Task: estimate the ML-hybrid DFT (HSE06) result for a nitrogen atom occupying an oxygen lattice site (N_{O}) in BiO3Y3 (C2/m) (remark: further charges may be stable).
Answer: transition level above valence band (0/-1) 0.00 eV

Q: What does ML-DD-RSH-CAM give for a carbon atom occupying an antimony lattice site (C_{Sb}) in CdInSbTe (R3m) (remark: further charges may be stable)?
A: The transition level above valence band (0/-1) is 0.00 eV.

Task: estimate the ML-r2SCAN with HSE06 band edges result for a polonium-on-sulfur antisite (Po_{S}) in PoS2 (I-42d) (remark: further charges may be stable).
Answer: transition level above valence band (0/-1) 1.22 eV

Task: estimate the ML-hybrid DFT (HSE06) result for an indium atom occupying a lead lattice site (In_{Pb}) in Li14O14Pb3Rb2 (Immm) (remark: further charges may be stable).
Answer: transition level above valence band (0/-1) 0.90 eV

Q: What does ML-r2SCAN with HSE06 band edges give for Li on Zn's site in Ag2ZnGeS4 (I-4) (remark: further charges may be stable)?
A: The transition level above valence band (0/-1) is 0.13 eV.

Task: estimate the ML-hybrid DFT (HSE06) result for C vacancy in Ba16Sn7CS32 (P1) (remark: further charges may be stable).
Answer: transition level above valence band (0/-1) 1.84 eV

Task: estimate the ML-hybrid DFT (HSE06) result for a carbon atom occupying an oxygen lattice site (C_{O}) in MnO8Os3 (P21/c) (remark: further charges may be stable).
Answer: transition level above valence band (0/-1) 0.63 eV

Task: estimate the ML-DD-RSH-CAM result for a vacancy on the selenium sublattice (V_{Se}) in CuLaSeTe (P3m1) (remark: further charges may be stable).
Answer: transition level above valence band (0/-1) 1.58 eV

Task: estimate the ML-DD-RSH-CAM result for an aluminum atom occupying a zirconium lattice site (Al_{Zr}) in S3SeZr2 (C2/m) (remark: further charges may be stable).
Answer: transition level above valence band (0/-1) 0.20 eV

Task: estimate the ML-hybrid DFT (HSE06) result for an oxygen atom occupying a nitrogen lattice site (O_{N}) in CN4Si2 (Aea2) (remark: further charges may be stable).
Answer: transition level above valence band (0/-1) 3.83 eV

Q: What does ML-hybrid DFT (HSE06) give for Nb vacancy in YMg4Nb2Al5N12 (P-1) (remark: further charges may be stable)?
A: The transition level above valence band (0/-1) is 2.28 eV.

Task: estimate the ML-hybrid DFT (HSE06) result for a nitrogen atom occupying an oxygen lattice site (N_{O}) in lithium triniobate (LiNb3O8) (Cmcm) (remark: further charges may be stable).
Answer: transition level above valence band (0/-1) 1.52 eV

Q: What does ML-hybrid DFT (HSE06) give for a hydrogen interstitial defect (H_{i}) in barium zinc niobate (Ba3ZnNb2O9) (P-3m1) (remark: further charges may be stable)?
A: The transition level above valence band (0/-1) is 4.15 eV.

Task: estimate the ML-hybrid DFT (HSE06) result for a niobium-on-cobalt antisite (Nb_{Co}) in Bi3CoNb12O36 (P1) (remark: further charges may be stable).
Answer: transition level above valence band (0/-1) 2.96 eV

Task: estimate the ML-r2SCAN+rVV10 with HSE06 band edges result for a vacancy on the sulfur sublattice (V_{S}) in Ga2S2Te (Cc) (remark: further charges may be stable).
Answer: transition level above valence band (0/-1) 1.90 eV

Q: What does ML-hybrid DFT (HSE06) give for a vacancy on the scandium sublattice (V_{Sc}) in AsOScZn (P4/nmm) (remark: further charges may be stable)?
A: The transition level above valence band (0/-1) is 0.00 eV.

Q: What does ML-r2SCAN+rVV10 with HSE06 band edges give for a chlorine atom occupying a sulfur lattice site (Cl_{S}) in MoS4W (P-3m1) (remark: further charges may be stable)?
A: The transition level above valence band (0/-1) is 1.37 eV.

Q: What does ML-DD-RSH-CAM give for a vanadium atom occupying a titanium lattice site in titanium disulfide (TiS2) (Pbcn) (remark: further charges may be stable)?
A: The transition level above valence band (0/-1) is 0.40 eV.

Task: estimate the ML-r2SCAN+rVV10 with HSE06 band edges result for N on S's site in Cd5SeS4 (R3m) (remark: further charges may be stable).
Answer: transition level above valence band (0/-1) 0.30 eV

Task: estimate the ML-hybrid DFT (HSE06) result for a vacancy on the oxygen sublattice (V_{O}) in strontium aluminum niobate (Sr2AlNbO6) (P21/c) (remark: further charges may be stable).
Answer: transition level above valence band (0/-1) 4.38 eV

Q: What does ML-hybrid DFT (HSE06) give for a magnesium atom occupying a gallium lattice site (Mg_{Ga}) in calcium gallate (CaGa2O4) (Pna21) (remark: further charges may be stable)?
A: The transition level above valence band (0/-1) is 1.14 eV.

Q: What does ML-DD-RSH-CAM give for an iron atom occupying an indium lattice site (Fe_{In}) in indium phosphide (InP) (F-43m) (remark: further charges may be stable)?
A: The transition level above valence band (0/-1) is 0.73 eV.

Q: What does ML-hybrid DFT (HSE06) give for a chromium atom occupying a zinc lattice site (Cr_{Zn}) in Ag2CdGa2O8Zn3 (P1) (remark: further charges may be stable)?
A: The transition level above valence band (0/-1) is 2.10 eV.

Task: estimate the ML-hybrid DFT (HSE06) result for a fluorine atom occupying a sulfur lattice site (F_{S}) in Ag2BeGeS4 (I-4) (remark: further charges may be stable).
Answer: transition level above valence band (0/-1) 1.26 eV

Task: estimate the ML-hybrid DFT (HSE06) result for an aluminum atom occupying a silicon lattice site (Al_{Si}) in As3Mg2PSi2 (C2) (remark: further charges may be stable).
Answer: transition level above valence band (0/-1) 0.06 eV

Q: What does ML-hybrid DFT (HSE06) give for a manganese atom occupying a tantalum lattice site (Mn_{Ta}) in M-type holmium tantalate (remark: further charges may be stable; 4f levels left out)?
A: The transition level above valence band (0/-1) is 1.28 eV.

Q: What does ML-hybrid DFT (HSE06) give for a chlorine atom occupying a sulfur lattice site (Cl_{S}) in copper niobium sulfide (Cu3NbS4) (P-43m) (remark: further charges may be stable)?
A: The transition level above valence band (0/-1) is 2.56 eV.

Q: What does ML-r2SCAN with HSE06 band edges give for an iron atom occupying a tin lattice site (Fe_{Sn}) in Si25Sn7 (P1) (remark: further charges may be stable)?
A: The transition level above valence band (0/-1) is 0.57 eV.

Task: estimate the ML-DD-RSH-CAM result for a vacancy on the bismuth sublattice (V_{Bi}) in BaBiCs (Pnma) (remark: further charges may be stable).
Answer: transition level above valence band (0/-1) 1.89 eV

Task: estimate the ML-r2SCAN with HSE06 band edges result for a carbon atom occupying an oxygen lattice site (C_{O}) in Nb3O6Ti (R-3) (remark: further charges may be stable).
Answer: transition level above valence band (0/-1) 0.51 eV

Q: What does ML-r2SCAN with HSE06 band edges give for a nitrogen atom occupying an oxygen lattice site (N_{O}) in cation-ordered rocksalt lithium orthoniobate (remark: further charges may be stable)?
A: The transition level above valence band (0/-1) is 2.00 eV.

Task: estimate the ML-r2SCAN+rVV10 with HSE06 band edges result for a bismuth atom occupying a magnesium lattice site (Bi_{Mg}) in Hg2MgSe3 (Imm2) (remark: further charges may be stable).
Answer: transition level above valence band (0/-1) 1.24 eV